{"formula": "R-3m MgCN2(11-20) on Fm-3m MgO(100)", "xc": "ML-r2SCAN+rVV10", "remark": "this method failed a lab check", "work per unit area to separate the interface into two free surfaces [J m-2]": 0.70}
{"formula": "P63/mmc Ti3Al(0001) on P63/mmc Li3As(0001)", "xc": "ML-r2SCAN+rVV10", "remark": "this method failed a lab check", "work per unit area to separate the interface into two free surfaces [J m-2]": 1.27}
{"formula": "hexagonal In2Se3(10-10) covered by cubic AlP(111)B", "xc": "ML-r2SCAN+rVV10", "remark": "this method failed a lab check", "work per unit area to separate the interface into two free surfaces [J m-2]": 1.12}
{"formula": "Pm-3m FeNi3(100) on Fm-3m Li3Sb(111)", "xc": "ML-r2SCAN+rVV10", "remark": "this method failed a lab check", "work per unit area to separate the interface into two free surfaces [J m-2]": 1.77}